Estimates for ideal, clean interfaces

rhombohedral CuCrO2(1-102)/orthorhombic RuAs2(101) | ML-r2SCAN+rVV10 | work of separation 1.42 J m-2
cubic Yb(100)/cubic Mo3Si(100) | ML-r2SCAN+rVV10 | work of separation 2.58 J m-2
tetragonal YSi2(101)/cubic PrMg(110) | ML-r2SCAN+rVV10 | work of separation 2.19 J m-2
monoclinic NbSe3(001)/cubic HgF2(110) | ML-r2SCAN+rVV10 (remark: this method failed a lab check: work of separation) | work of separation 1.01 J m-2
cubic ZrRu(100)/cubic Li2AgSb(100) | ML-r2SCAN+rVV10 (remark: this method failed a lab check: work of separation) | work of separation 2.35 J m-2
Nb(110)/O-terminated PtCoO2(01−11) interface | ML-r2SCAN+rVV10 (remark: this method has passed no lab check, and failed one on pairs that react) | work of separation 4.27 J m-2
monoclinic TaAs2(20-1)/orthorhombic GeS(100) | ML-r2SCAN+rVV10 (remark: this method failed a lab check: work of separation) | work of separation 0.55 J m-2
cubic Pb(100)/tetragonal LaOF(100) | ML-r2SCAN+rVV10 (remark: this method failed a lab check: work of separation) | work of separation 0.51 J m-2